Calculated results with some random noise added

monoclinic HfO2, N on the O sublattice as a nearest neighbour of the Sn_Hf substitutional defect | approximate HSE06 | reaction energy gain for N_O(-1) + Sn_Hf(0) → N_O–Sn_Hf(-1): 0.07 eV
θ-Al2O3, V_O defect paired with Mg at a site normally held by Al at nearest-neighbour distance | approximate HSE06 | transition level above valence band (+1/-1): 3.18 eV